Estimates, from a fitted model

# ML-estimated coefficient of linear thermal expansion [10⁻⁶/K]
Nd₂C₂O₇ = 17.1
NbPrO₄ = 9.3
Mo₄AlN₃ = 8.4
Ti₂TbCa₄ClO₉ = 11.5
NdZn2Sn2 = 16.6
Cu₂Tm₂S₅ = 10.3
CsSb₀.₉₇Al₀.₀₃F₆ = 32.9
N₃.₉₄Br₀.₀₆Cs₂O₁₁ = 35.5